Rough figures, taken from calculations and perturbed at random

Formula & System & Functional & Remark & Binding energy (positive if they attract) (S_O(+6) + Y_Hf(-1) → S_O–Y_Hf(+5)) [eV] \\
\hline
monoclinic HfO2 & complex of a S_O substitution and yttrium in place of one hafnium atom & approximate HSE06 & the host may rearrange around S_O–Y_Hf(+5); S_O–Y_Hf(+5) may not be converged; the host may rearrange around S_O(+6); S_O(+6) may not be converged; a level of S_O–Y_Hf may be missing & 2.06 \\